To the reader: each result here is what a machine-learned model estimates the named functional would give, not a calculation or measurement. Some random noise has been added.

Entry for a layer of Sn(100) on a substrate of VN(001) (rock salt structure) with 8.0 O atoms per square nanometre sandwiched between them (remark: this method has passed no lab check, and failed one on pairs that react): surrogate r2SCAN+rVV10 relaxed separation work (lower of the values for leaving the impurity on the film or on the substrate) = 1.33 J/m².
For a system consisting of Cd(0001) bonded to scheelite-type BaWO4(001) with O at an areal density of 2.4 nm^-2 in between (remark: this method failed a lab check: a work of adhesion's change between two substrates), the surrogate r2SCAN+rVV10 relaxed film-substrate work of separation is 0.6 J/m2.
The separation energy per unit area (after relaxation, impurity kept on the side that minimizes the energy) for the TiN(001)/FeB-type HfSi(111) interface with H at a dose of 2.1e14 cm^-2 (remark: not checked against measurements), according to surrogate r2SCAN, is 1.08 J/m².
The surrogate r2SCAN+rVV10 number for the relaxed separation work of Ir(001) deposited over O impurities at 4.1e14 cm⁻² on B-type pentoxide-type Ta2O5(110) (remark: this method failed a lab check: a work of adhesion's change between two substrates) is 1.34 J/m2.
For an overlayer of W(110) on Mn5Si3-type Ti5Si3(10-10) with O at 0.68 monolayer coverage at the buried interface (remark: this method has passed no lab check, and failed one on pairs that react), surrogate r2SCAN+rVV10 gives the relaxed interfacial work of separation as 1.8 J/m2.
Q: What is the surrogate r2SCAN interfacial work of separation for Pb(001) on lithium niobate-type LiNbO3(11-20) with 7.3 Zr atoms per square nanometre between them (remark: not checked against measurements)? A: about 0.93 J/m2.
In the surrogate r2SCAN description of the Sn(100)/ruthenium diboride-type OsB2(210) stack with Cl at an areal density of 2.5 nm^-2 between the layers (remark: not checked against measurements), the relaxed work of separation (impurity left on the energetically preferred surface) is 0.8 J/m2.
As for fluorite-type ThO2(111) covered first with a sheet density of 6.6e14 Ti atoms per cm² and then with Bi(0001) (remark: this method failed a lab check: a work of adhesion's change between two substrates), the relaxed film-substrate work of separation with surrogate r2SCAN+rVV10 comes out at about 0.8 J/m².
